Machine-learning estimates, not calculations

surrogate HSE06 gives a pair made of Li incorporated on the Al sublattice and Be incorporated on the Al sublattice in alpha-aluminium oxide (remark: shallow levels aren't counted) a triple acceptor level (−2/−3) below E_c of 5.55 eV.
ML-estimated HSE06 predicts that a pair made of S incorporated on the N sublattice and Mo incorporated on the Al sublattice in wurtzite aluminium nitride (P63mc) (remark: shallow levels aren't counted) has a triple donor level (+3/+2) below E_c of 4.47 eV.
ML-estimated HSE06 predicts that C on O's site next to Si on Sn's site in rutile SnO2 (P42/mnm) (remark: shallow levels aren't counted) has a transition level (+6/+4) below E_c of 1.77 eV.
estimated HSE06 gives a pair made of a Cl interstitial and N incorporated on the O sublattice in bixbyite indium sesquioxide (remark: shallow levels aren't counted) a transition level (+4/+3) below E_c of 1.88 eV.